Calculated results with some random noise added

We ran approximate HSE06 on the Cd-on-Ga substitution in the first coordination shell of the Zn_Ga substitutional defect in wurtzite GaN and found that its binding energy (positive if they attract) (between neutral defects) is -0.01 eV. We ran approximate HSE06 on interstitial F next to interstitial F in c-In2O3 (remark: F_i–F_i can rearrange into a lower defect; F_i can rearrange into a lower defect) and found that its binding energy at E_F = the conduction band's bottom is -0.62 eV. When the nearest-neighbour pair of Ca at a site normally held by Ga and Li substituting for Ga in monoclinic Ga2O3 is calculated with approximate HSE06, the equilibrium binding energy at mid-gap is -0.18 eV. We ran approximate HSE06 on a complex of the Mg-on-Al substitution and Hf on the Al sublattice at nearest-neighbour separation in wurtzite AlN and found that its binding energy of the neutral pair is 5.19 eV. We ran approximate HSE06 on substitutional P on the Si site immediately neighbouring a single Si atom replacing Hf in hafnon, HfSiO4 and found that its complex binding energy, P_Si(+1) + Si_Hf(0) → P_Si–Si_Hf(+1) is 0.54 eV. When B on Be's site next to F on O's site in wurtzite BeO is calculated with approximate HSE06 (remark: B_Be–F_O(-4) can rearrange into a lower defect; B_Be–F_O(-4) may not be converged; B_Be–F_O can rearrange into a lower defect; B_Be(-4) can rearrange into a lower defect; B_Be(-4) may not be converged; some electrons of F_O(-3) may be the host's own), the binding energy with the Fermi level at the conduction band's bottom is -0.34 eV. When Cu on Zn's site next to interstitial H in B4 ZnO is calculated with approximate HSE06, the binding energy at E_F = the valence band's top is 0.13 eV. When a complex of substitutional Ga on the Mg sublattice and Li at a Mg site in periclase (MgO) is calculated with approximate HSE06, the fixed-charge binding energy (q = 0) is 0.33 eV. When a complex of a N atom occupying a C site and a Sn_C substitution in diamond (C) is calculated with approximate HSE06, the binding energy (positive if they attract) (N_C(-1) + Sn_C(0) → N_C–Sn_C(-1)) is 2.68 eV. We ran approximate HSE06 on the nearest-neighbour pair of one H atom in an interstitial position and one Ta atom in place of a host Hf atom in polar orthorhombic HfO2 and found that its binding energy (positive if they attract) (Ta_Hf(+1) + H_i(+1) → Ta_Hf–H_i(+2)) is -0.33 eV. When Ge at a site normally held by Si with a single Si vacancy as its nearest neighbour in α-quartz SiO2 in P3221 is calculated with approximate HSE06 (remark: Ge_Si–v_Si(-1) may not be converged; Ge_Si–v_Si can rearrange into a lower defect), the pair binding energy at total charge -1 is 1.85 eV. When a nearest-neighbor pair of an Y atom occupying a La site and N on the O site in hexagonal La2O3 in P-3m1 is calculated with approximate HSE06 (remark: the host may rearrange around N_O–Y_La(+3); the host may rearrange around N_O(+3); N_O(+3) may not be converged), the pair binding energy (N_O(+3) + Y_La(0) → N_O–Y_La(+3)) is 0.45 eV. When the H_i-H_i pair in cubic CdTe is calculated with approximate HSE06, the binding energy in the neutral charge state is 2.83 eV. We ran approximate HSE06 on a single Si vacancy adjacent to the B-on-Si substitution in 3C-SiC (remark: B_Si–v_Si can rearrange into a lower defect; v_Si can rearrange into a lower defect) and found that its binding energy (positive if they attract) (B_Si(-1) + v_Si(-1) → B_Si–v_Si(-2)) is -0.51 eV. When the first-neighbour pair formed by one N atom in place of a host O atom and F on the O sublattice in orthorhombic Si2N2O is calculated with approximate HSE06 (remark: the host may rearrange around F_O(0)), the E_B (neutral) is 3.5 eV. We ran approximate HSE06 on substitutional strontium on the lanthanum sublattice paired with the oxygen vacancy in rhombohedral LaAlO3 in R-3c and found that its defect-pair binding energy for Sr_La(-1) + v_O(+2) → Sr_La–v_O(+1) is -0.13 eV. When N substituting for S next to Ta at a Mo site in molybdenite (MoS2) in P63/mmc is calculated with approximate HSE06, the binding energy (positive if they attract) (N_S(-1) + Ta_Mo(-1) → N_S–Ta_Mo(-2)) is -0.84 eV. When a single F atom replacing O in the first coordination shell of substitutional La on the Hf site in HfZrO4 in Pc (an ordered alloy) is calculated with approximate HSE06, the Fermi-level-dependent binding energy at the conduction band's bottom is 0.42 eV. We ran approximate HSE06 on F at an O site paired with a Ti vacancy in rutile TiO2 (remark: sensitive to the host's soft mode; F_O–v_Ti(+2) can rearrange into a lower defect; the host may rearrange around F_O–v_Ti(+2); a lower state of F_O–v_Ti(+2) may be missing; F_O–v_Ti can rearrange into a lower defect; the host may rearrange around v_Ti(0)) and found that its binding energy (Fermi level at the host's own trapped hole's level) is 0.67 eV. We ran approximate HSE06 on a vacancy of Al next to a vacancy of O in θ-Al2O3 and found that its association energy for v_Al(-1) + v_O(+2) → v_Al–v_O(+1) is 2.74 eV. When Sn occupying one In site paired with the O-on-P substitution at nearest-neighbour distance in zinc-blende InP is calculated with approximate HSE06, the complex binding energy with E_F at mid-gap is 0.4 eV. When a nearest-neighbor pair of Mg at a Zr site and Al replacing a Zr atom in monoclinic ZrO2 is calculated with approximate HSE06 (remark: the host may rearrange around Al_Zr–Mg_Zr(-1)), the fixed-charge binding energy for Al_Zr(-1) + Mg_Zr(0) → Al_Zr–Mg_Zr(-1) is 1.11 eV. When Ga at a Si site paired with a Na_i interstitial in diamond cubic Si in Fd-3m is calculated with approximate HSE06, the binding energy in the neutral charge state is 1.65 eV. We ran approximate HSE06 on a nearest-neighbor pair of a H atom at an interstitial site and a vacant N site in bulk hexagonal BN and found that its binding energy of the complex formed via v_N(+1) + H_i(+1) → v_N–H_i(+2) is 0 eV.